Estimates from a network trained on simulations for materials that may not exist (not simulated directly).

| compound | symmetry | method | result |
|---|---|---|---|
| Cs3CaAlIBr7 | P21 | ML-r²SCAN+rVV10 shifted to the HSE06 gap | Abbe number 33.9 |
| LaGe5Mg4 | P4/mmm | ML-r²SCAN | ε$_{2}$^inter(0.5 eV) 86 |
| V$_{6}$PdSi | Pm-3 | ML-r²SCAN | density of states at the Fermi level 1.21 per eV per atom |
| Ti$_{3}$GaO | C2/m | ML-r²SCAN | ε$_{2}$^inter(1 eV) 33.2 |
| La$_{2}$SI$_{2}$ | R-3m | ML-rev-vdW-DF2 | DOS at the Fermi level 0.407 per eV per atom |
| Y4GeMnTe2 | P2/m | ML-r²SCAN+rVV10 | best-axis ρλ 34.4 ×10⁻¹⁶ Ω m² |
| LaCa$_{3}$ | R3m | ML-r²SCAN | visible light transmittance of a 10 nm film 44.8 % |
| Ca$_{2}$GeAu$_{3}$ | Cmmm | ML-r²SCAN | largest principal plasma frequency 5.03 eV |
| Cs$_{5}$VO$_{4}$F$_{2}$ | Amm2 | ML-r²SCAN+rVV10 shifted to the HSE06 gap | long-wavelength Δn 0.0102 |
| Ca2Hf2Ga12Cu9Ni5 | R3m | ML-r²SCAN | R at λ = 450 nm 52.9 % |
| ordered MnSi$_{0.5}$Ge$_{0.5}$ | Imm2 | ML-r²SCAN | E$_{coh}$ 3.85 eV per atom |
| RbLaS2 | C2/c | ML-r²SCAN+rVV10 | predicted V(dE_g/dV) 1.68 eV |